# Output of a DFT surrogate for real and hypothetical materials (not simulated directly)

Calculations on ordered Cs$_{0.5}$Na$_{0.5}$LiOsO$_5$ (space group P$\bar{1}$) with ML-r2SCAN shifted to the HSE06 gap yield an index of refraction at 589 nm of 2.09.
Calculations on RaCd$_2$O$_3$ (space group I4$_1$/amd) with ML-r2SCAN + SOC yield a spin splitting Δ$_{CB}$ of 0.0 meV.
With ML-r2SCAN shifted to the HSE06 gap, we obtain for FeIn2Se4 (space group I-4) a c-axis refractive index at 589 nm of 2.73.
With ML-HSE06, we obtain for Li$_3$CaLuSiN$_4$ (space group C2/m) a normal-incidence reflectivity from ε$_∞$ of 0.142.
With ML-r2SCAN shifted to the HSE06 gap, we obtain for TlNdSe$_2$ (space group R$\bar{3}$m) a η$_{max}$ of an ideal 0.5 μm thick solar cell (direct transitions only) of 5.2 %.
With ML-r2SCAN, we obtain for La$_2$NiGa$_4$As$_3$ (space group P$\bar{4}$m2) an estimated band gap in the presence of spin-orbit coupling of 0.00 eV.
With ML-r2SCAN, we obtain for FrPaO$_3$ (space group Fd$\bar{3}$m) (T = 300 K) an isochoric heat capacity Cv of 1.92 MJ/(m³ K).
With ML-r2SCAN, we obtain for Ba$_2$Cu$_5$Zn$_5$ (space group Pmmm) an ε$_2$ at 1 eV excluding the intraband (Drude) term of 34.4.
With ML-r2SCAN, we obtain for La$_2$CuSn$_6$ (space group Amm2) a C$_{66}$ of 47.1 GPa.
Calculations on Mg5SiGeAs6 (space group I-4) (at 300 K) with ML-r2SCAN+rVV10 yield a Λ$_{median}$ of heat-carrying phonons of 172 nm.
With ML-r2SCAN, we obtain for CaIr$_3$SnGe (space group P$\bar{6}$m2) a reflectance at a wavelength of 633 nm of 62.4 %.
Calculations on Hf$_2$Co$_3$Ge (space group P6$_3$/mmc) with ML-r2SCAN yield a ferromagnetic stabilization energy relative to the lowest competing magnetic order of -4 meV per magnetic atom.
With ML-r2SCAN, we obtain for NiPdZn$_2$ (space group P4/mmm) a reflectance at a wavelength of 633 nm of 60.2 %.
With ML-r2SCAN, we obtain for MoRhCo$_2$ (space group Ama2) a SOC-corrected cohesive energy of 5.04 eV per atom.
Calculations on Mg2BeZn2As2H2O11 (space group Pmmm) with ML-r2SCAN yield a universal elastic anisotropy index of 0.31.
Calculations on the Te$_{\mathrm{Sn}}$ defect in Al$_4$SnTe$_7$ (space group Pc) (at the chemical potential limit most favorable to the defect) with ML-r2SCAN+rVV10 with HSE06 band edges (remark: further charges may be stable) yield a formation energy in the +2 charge state with the Fermi level at the valence band maximum of 0.63 eV.
Calculations on MnRuAsF (space group I4/mmm) with ML-r2SCAN yield a maximum Drude plasma frequency of 3.38 eV.
With ML-r2SCAN with HSE06 band edges, we obtain for the S$_{\mathrm{B}}$ defect in Cu$_2$ZrBS$_4$ (space group I$\bar{4}$) (at the chemical potential limit most favorable to the defect) (remark: further charges may be stable) a formation energy in the +1 charge state with the Fermi level at the valence band maximum of 1.99 eV.
Calculations on Ta$_2$GaC (space group P6$_3$/mmc) with ML-r2SCAN yield a resistivity × MFP, worst axis of 32.3 ×10⁻¹⁶ Ω m².
With ML-r2SCAN+rVV10, we obtain for C9H10ClNO2 (space group P-1) a transverse acoustic velocity of 1.94 km s⁻¹.
Calculations on SrLaPdAu (space group Amm2) with ML-r2SCAN yield a lowest plasmon energy of 10.0 eV.
With ML-r2SCAN, we obtain for InYMn$_2$O$_5$ (space group P4/nmm) a bandwidth of the spin-wave dispersion of 50 meV.
With ML-r2SCAN+rVV10 shifted to the HSE06 gap, we obtain for Ag$_7$Mg$_7$Fe$_3$AlO$_3$F$_{27}$ (space group P3) a threshold energy for direct absorption of 10 per micrometer of 3.98 eV.
With ML-r2SCAN, we obtain for Hf$_2$Ti$_2$Ga$_4$Ag$_3$Ir$_3$ (space group I$\bar{4}$m2) a plasmonic quality factor −ε$_1$/ε$_2$ at 633 nm of 0.00.